Machine-learning estimates, not calculations

| Formula | Case | Functional | E_b for Al_Si^0 + Ta_C^+2 ⇌ (Al_Si–Ta_C)^+2 (> 0 is attractive) [eV] |
|---|---|---|---|
| 3C-silicon carbide | Al_Si–Ta_C center | ML-predicted HSE06 | 1.26 |